Values estimated by a neural network for possibly hypothetical materials:

compound & space group & method & remark & result \\
\hline
amorphous Si48Ta31Y21 oxide & - & ML-HSE & a learned potential made the glass & estimated band gap including tail states 5.2 eV \\
cubic BaSrHfThO₆ (100) surface & F4̄3m & ML-r²SCAN & - & E_surf 1.0 J m-2 \\
F4̄3m GaN(111)B covered by P6₃/mmc MoS₂(0001), coincidence cell 3 & - & ML-r2SCAN+rVV10 with HSE06 band edges & - & valence band lineup (MoS₂ measured from GaN) 0.0 eV \\
tetragonal Ti₄NbC₃N₂ & I4/mmm & ML-GGA-PBEsol & - & rigidity modulus 213 GPa \\